Approximate values: calculated results with some random noise added.

Within the approximate r²SCAN+rVV10 with HSE06 band edges approximation, the valence-band edge of the film above that of the substrate for a Mg2Si(110)/La2Zr2O7(110) heterostructure takes the value about 3.73 eV.
Property: impurity segregation energy (interface minus bulk In0.5Al0.5P); system: As in place of P at the interface of In0.5Al0.5P on In0.5Ga0.5P(001) (1.55×10¹⁴ per cm²); approximate HSE06 value: -0.1 eV.
For Tb(10-11) deposited on MgB4(100) (remark: this method failed a lab check: a barrier's change between two metals on one substrate; 4f levels left out), we find the approximate r²SCAN+rVV10 with HSE06 band edges hole Schottky barrier to be about 0.34 eV.
With approximate r²SCAN (VASP, relaxed), the change in electron Schottky barrier height for the P-doped a-Ti0.50(Si,Ge)0.50/Si0.5Ge0.5 contact stack (sample 10, dopant substituted for Ge at site 11 of the amorphous film, local environment of 6 Ti and 2 Si) is about -0.2 eV.
What does approximate r²SCAN+rVV10 with HSE06 band edges give for the valence-band edge of the film above that of the substrate of a rhombohedral LaAlO3(01-12)/Sr2TiO4(001) heterostructure? 0.3 eV.
The value we adopt for the approximate r2SCAN vacancy formation energy (Evf) of Ag migration by the vacancy mechanism in Nb (Im-3m, bcc, on Nb's site, paired with a vacancy of Nb) is 2.68 eV.
For the As dopant occupying Si site 11 in the amorphous Ti0.50Si0.50 contact film on Si (wide sample 5, neighboring atoms: 4 Ti and 3 Si), approximate r²SCAN (Ansatz, on VASP's structure, k points: 3) gives the change in electron Schottky barrier height as -0.07 eV.
The valence-band edge of the first layer above that of the second layer for Ba0.5Pb0.5SnO3/SrHfO3 on KTaO3(001), according to approximate dielectric-dependent hybrid + spin-orbit coupling, is 0.53 eV.
Approximate r²SCAN+rVV10 with HSE06 band edges | a WS2/ZrS2 heterobilayer (remark: this method failed a lab check: barrier for holes) | valence-band edge of the bottom layer above that of the top layer | about -0.80 eV
Method: approximate r²SCAN+rVV10 with HSE06 band edges; property: valence-band edge of the bottom layer above that of the top layer; structure: a PtS2/MoSTe heterobilayer (remark: this method failed a lab check: barrier for holes); value: about 1.88 eV.
Checked the approximate r2SCAN valence-band edge of Si0.5Ge0.5 above that of Si for the interface of Si0.5Ge0.5 grown on (001) silicon (remark: the alloy is an ordered stand-in) and got about 0.30 eV.
Within the approximate r2SCAN approximation, the strongest segregation energy for Al in Ag at 450 K takes the value about -0.30 eV.
The table lists the approximate r2SCAN impurity segregation energy (interface minus bulk In0.5Al0.5As) for sulfur sitting on arsenic or phosphorus sites where the In0.5Al0.5As layer meets the underlying InP(001) (1.43×10¹⁴ per cm²) as about -0.10 eV.
Property: conduction-band edge of the film above that of the substrate; system: a ScTaO4(110)/AlInAs2(100) [zincblende (110)] heterostructure; approximate r²SCAN+rVV10 with HSE06 band edges value: about -0.13 eV.
Result for substitutional nitrogen on the oxygen site complexed with substitutional silicon on the aluminum site (N_O–Si_Al) in θ-Al2O3 (C2/m, #12), approximate r2SCAN level, (+/2+) double donor level above the valence band: about -0.3 eV.
The approximate PBE0 (2−/−) double acceptor level above the valence band for N on B's site next to O on N's site in h-BN (P63/mmc) (remark: some electrons of N_B–O_N(-2) may be the host's own) is about 4.92 eV.
Q: What is the approximate HSE06 + spin-orbit coupling valence-band edge of the first layer above that of the second layer for InAs/In0.25Ga0.75As on In0.5Al0.5As(001)? A: about -0.2 eV.
